Machine-learning estimates, not calculations

Formula; System; Functional; Binding energy of the complex formed via As_Hf(-3) + O_i(-2) → As_Hf–O_i(-5) [eV]
monoclinic HfO2; As-on-Hf substitution in the first coordination shell of an interstitial O atom; ML-predicted HSE06; -0.71